Rough figures, taken from calculations and perturbed at random

Task: estimate the approximate HSE06 result for an interstitial O atom adjacent to one Sn atom in place of a host Si atom in alpha-quartz SiO2 [P3221].
Answer: binding energy of the complex formed via Sn_Si(0) + O_i(0) → Sn_Si–O_i(0) -0.03 eV